Sc4Cu3Ni in R-3m, rhombohedral by ML-r2SCAN meta-GGA -> heat of formation -0.31 eV atom⁻¹
a-TiO1.22N0.52/4H-SiC heterojunction by ML-r2SCAN with hybrid band edges (remark: a learned potential made the glass; this method failed a lab check) -> barrier height for electrons going from 4H-SiC to Ti1O1.22N0.52 -0.85 eV
Mg2Ti12AlGaN16 in Pm, monoclinic by ML-r2SCAN meta-GGA -> heat of formation -1.71 eV atom⁻¹
Y2Nb4SiNi5Rh6 in R-3m by ML-r2SCAN meta-GGA -> heat of formation -0.55 eV atom⁻¹
(111) TaW2Co surface in C2/m, monoclinic by ML-r2SCAN meta-GGA -> WF 4.36 eV
Y3Sc3Zn2Ge2 in P-1, triclinic by ML-r2SCAN meta-GGA -> estimated E_gap 0.00 eV
a-Al0.7Si0.3OxNy (N/(N+O) = 0.82) by ML-r2SCAN+rVV10 (remark: a learned potential made the glass) -> density 3.11 g cm⁻³
CaAlB3O7 in Cmme, orthorhombic by ML-r2SCAN meta-GGA -> conduction-band effective mass 0.89 m0
K3Cu2PdF12 in R-3, rhombohedral by ML-r2SCAN meta-GGA -> conduction-band effective mass 7.4 m0
amorphous La62Ni38 oxide by ML-r2SCAN+rVV10 (remark: a learned potential made the glass) -> energy of formation ΔEf -3.02 eV atom⁻¹
LaCuTeS in P21/c, Br on S's site, in the growth that favours it most by ML-r2SCAN with HSE06 band edges (remark: further charges may be stable) -> ΔHf (EF = E_VBM + Eg/2) 0.75 eV
KTlBi2Br8 in P1, triclinic by ML-r2SCAN+rVV10 -> hole effective mass 2.45 m0
C12H14Cl2B2Os in P-1, triclinic by ML-r2SCAN+rVV10 -> conduction-band effective mass 6.1 m0
NiScInTe3 in Cmcm, orthorhombic by ML-HSE06 hybrid DFT -> estimated E_gap 0.00 eV
interface between HfAl3 and Si(100), with La segregated at the interface by ML-r2SCAN meta-GGA -> interfacial energy per unit area (γ_int) 0.82 J m-2
PbTi0.75Zr0.25O3–SrTi0.25Sn0.75O3 heterointerface, strained to Ba0.5Ca0.5ZrO3 (001) by an ML model of a dielectric-dependent hybrid with spin–orbit coupling (remark: this method failed a lab check) -> barrier height for holes going from PbZr0.25Ti0.75O3 to SrSn0.75Ti0.25O3 1.27 eV